Properties predicted by machine learning for real and hypothetical materials:

Task: estimate the ML-r2SCAN result for Mo4Nd2BaO16 (space group C2/c) (evaluated at temperature T = 300 K).
Answer: isotopically pure lattice thermal conductivity 1.34 W/(m K)

Q: What does ML-r2SCAN give for AlSb3O6 (space group Cmc21) (at 300 K)?
A: The isotopically pure lattice thermal conductivity is 1.67 W/(m K).